Output of a DFT surrogate for possibly hypothetical materials

* MgZr on amorphous ZrO2: ML-r2SCAN meta-GGA (remark: a learned potential made the glass) work of separation with slabs frozen at the interface geometry 2.48 J/m²
* Ti4Cu6Pd20Pt25 (P3121): ML-r2SCAN meta-GGA ħω_p 3.16 eV
* Li2UTeO7 (I4122): ML-DD-r2SCANH with spin-orbit coupling estimated energy band gap 5.11 eV
* (NH4)6Mg6InF21 (R-3): ML-DD-r2SCANH with spin-orbit coupling estimated energy band gap 10.92 eV
* glassy Si0.72Ba0.15Al0.13O1.046N0.492: ML-r2SCAN meta-GGA (remark: a learned potential made the glass) zero-frequency dielectric constant 7.8
* AgHg2InS4 (I-42m), (001) surface: ML-r2SCAN meta-GGA VBM depth below vacuum 5.73 eV
* TiSn2Se6 (Imm2): ML-r2SCAN meta-GGA high-frequency dielectric constant ε∞ 9.9
* W3In17Ge4 (P-62m): ML-r2SCAN meta-GGA G-modulus 24.9 GPa